Machine-learning estimates, not calculations

At the surrogate HSE level, interstitial C next to interstitial Mn in zinc-blende ZnS (space group F-43m) (remark: shallow levels aren't counted) shows a transition level above valence band (0/-1) of 2.51 eV.

At the estimated HSE level, N migration by the interstitial mechanism in Al2O3 (space group C2/m) (θ-phase, charge +3) shows a migration barrier of 1.3 eV.

According to ML-predicted HSE, the Fe-F pair (Fe<sub>Zr</sub>–F<sub>i</sub>) in monoclinic ZrO<sub>2</sub> (remark: shallow levels aren't counted) has a transition level above valence band (-1/-2) of 1.87 eV.

According to ML-HSE, the Zn-H pair (Zn<sub>Si</sub>–H<sub>i</sub>) in tetragonal ZrSiO<sub>4</sub> (space group #141) (remark: shallow levels aren't counted) has a transition level above valence band (+2/+1) of 0.05 eV.

At the ML-predicted r²SCAN level, diffusion of interstitial Ru in 3C-SiC (q=+4) shows a migration barrier of 3.37 eV.

According to estimated HSE, S on Se's site next to interstitial N in zinc-blende ZnSe (space group F-43m) (remark: shallow levels aren't counted) has a transition level below conduction band (+1/0) of 1.79 eV.

According to estimated HSE, a vacancy of Ca next to interstitial C in CaF2 (space group Fm-3m) has a binding energy (positive if they attract) (v_Ca(-2) + C_i(+1) → v_Ca–C_i(-1)) of 2.14 eV.

According to estimated r²SCAN, diffusion of interstitial Cu in bixbyite Sc<sub>2</sub>O<sub>3</sub> (q=+2) has a migration barrier of 1.15 eV.

At the ML-predicted HSE level, the Zr-O pair (Zr<sub>Ga</sub>–O<sub>i</sub>) in GaN shows a binding energy (positive if they attract) (between neutral defects) of 1.31 eV.

At the ML-predicted HSE level, the Ca-La pair (Ca<sub>Zr</sub>–La<sub>Zr</sub>) in monoclinic HfZrO<sub>4</sub> (space group #7) (an ordered alloy) (remark: shallow levels aren't counted) shows a transition level below conduction band (+1/0) of 4.95 eV.

According to ML-predicted r²SCAN, vacancy-assisted diffusion of substitutional As on Al sites in AlN (q=-3) has a migration barrier of 2.72 eV.

At the surrogate HSE level, the Ag-Li pair (Ag<sub>B</sub>–Li<sub>B</sub>) in cubic BN (space group #216) (remark: shallow levels aren't counted) shows a transition level above valence band (0/-1) of 1.56 eV.